At the ML-r2SCAN level, the a-Al2O3–Hf3Zn interface (remark: a learned potential made the glass; this method failed a lab check) shows a WF_eff of 3.70 eV.

At the ML-r2SCAN level, the a-HfSiO4–AlMo interface (remark: a learned potential made the glass; this method failed a lab check) shows a WF_eff of 3.98 eV.

According to ML-r2SCAN, Hf3Ta on amorphous ZrO2 with 4.5 O/nm² between them (remark: a learned potential made the glass; this method failed a lab check) has a WF_eff of 3.60 eV.

At the ML-r2SCAN level, the a-ZrO2–crystalline CrCu interface (remark: a learned potential made the glass; this method failed a lab check) shows a WF_eff of 3.99 eV.

According to ML-r2SCAN, largely disordered BeIr on amorphous HfSiO4 with 7 O/nm² between them (remark: a learned potential made the glass; this method failed a lab check) has a WF_eff of 5.06 eV.

At the ML-r2SCAN level, the a-HfSiO4–crystalline Ru3Ti interface, with 2 interfacial O atoms per nm² (remark: a learned potential made the glass; this method failed a lab check) shows a WF_eff of 4.64 eV.

At the ML-r2SCAN level, the a-HfO2–Mn3Ag interface, with 2 interfacial O atoms per nm² (remark: a learned potential made the glass; this method failed a lab check) shows a WF_eff of 4.28 eV.

At the ML-r2SCAN level, the a-SiO2–crystalline TaNbN2 interface (remark: a learned potential made the glass; this method failed a lab check) shows a WF_eff of 4.74 eV.